B$_{10}$H$_8$BrN (Pca2$_1$) was studied in ML-r2SCAN+rVV10 shifted to the HSE06 gap, where its birefringence at long wavelengths equals 0.065. TlNa$_3$Cl$_6$ (R3) was studied in ML-r2SCAN shifted to the HSE06 gap, where its birefringence at long wavelengths equals 0.0043. Within ML-r2SCAN+rVV10 shifted to the HSE06 gap, HgCdAsI (Pmma) is found to have a birefringence at long wavelengths of 0.106. Within ML-r2SCAN+rVV10 shifted to the HSE06 gap, C$_8$H$_8$Br$_2$CoN$_4$ (I4$_1$22) is found to have a birefringence at long wavelengths of 0.042. TaOF3 (P-421m) was studied in ML-r2SCAN+rVV10 shifted to the HSE06 gap, where its birefringence at long wavelengths equals 0.132. Sn$_3$N$_4$ (P2$_1$/c) was studied in ML-r2SCAN+rVV10 shifted to the HSE06 gap, where its birefringence at long wavelengths equals 0.056. Cr$_4$LaCaSiPS$_{12}$ (P$\bar{1}$) was studied in ML-r2SCAN shifted to the HSE06 gap, where its birefringence at long wavelengths equals 0.129. Within ML-r2SCAN shifted to the HSE06 gap + SOC, VPbAt$_4$ (P2/m) is found to have a birefringence at long wavelengths of 0.159. Within ML-r2SCAN+rVV10 shifted to the HSE06 gap, HgAuCl3 (P21) is found to have a birefringence at long wavelengths of 0.250. Within ML-r2SCAN+rVV10 shifted to the HSE06 gap, LaAgSnTe3 (P21/m) is found to have a birefringence at long wavelengths of 0.168. Within ML-r2SCAN+rVV10 shifted to the HSE06 gap, Zr$_2$BrCl$_3$ (P$\bar{6}$m2) is found to have a birefringence at long wavelengths of 1.00. Within ML-r2SCAN shifted to the HSE06 gap, Ta$_3$ScO$_6$ (P6$_3$/mcm) is found to have a birefringence at long wavelengths of 0.69. Hf$_2$H$_5$KN$_3$O$_3$PS$_2$ (P$\bar{1}$) was studied in ML-r2SCAN+rVV10 shifted to the HSE06 gap, where its birefringence at long wavelengths equals 0.125. Si15H21BrO2 (P21) was studied in ML-r2SCAN+rVV10 shifted to the HSE06 gap, where its birefringence at long wavelengths equals 0.077. Ba3Sc2MoO9 (P63/mmc) was studied in ML-r2SCAN+U shifted to the HSE06 gap, where its birefringence at long wavelengths equals 0.0205. BeB12H12 (I4/mcm) was studied in ML-r2SCAN shifted to the HSE06 gap, where its birefringence at long wavelengths equals 0.0174. C$_{15}$H$_6$MnN$_7$S (Pmn2$_1$) was studied in ML-r2SCAN+rVV10 shifted to the HSE06 gap, where its birefringence at long wavelengths equals 0.35. Cs4YNp3S8 (R-3m) was studied in ML-r2SCAN+rVV10 shifted to the HSE06 gap, where its birefringence at long wavelengths equals 0.32. GeH$_2$Br$_2$ (C2/m) was studied in ML-r2SCAN+rVV10 shifted to the HSE06 gap, where its birefringence at long wavelengths equals 0.137. Within ML-r2SCAN shifted to the HSE06 gap, Be$_{27}$PoS$_{26}$ (P3m1) is found to have a birefringence at long wavelengths of 0.0136. Within ML-r2SCAN+U shifted to the HSE06 gap, Ti$_2$Mn$_2$RaO$_7$ (Imm2) is found to have a birefringence at long wavelengths of 0.061. Within ML-r2SCAN shifted to the HSE06 gap, CsSbAs$_2$Br$_2$O$_8$ (P6$_3$) is found to have a birefringence at long wavelengths of 0.055. Tl2CdMgCl6 (R-3) was studied in ML-r2SCAN shifted to the HSE06 gap + SOC, where its birefringence at long wavelengths equals 0.0140. Rb$_2$KP$_{21}$ (P2$_1$/m) was studied in ML-r2SCAN+rVV10 shifted to the HSE06 gap, where its birefringence at long wavelengths equals 0.186.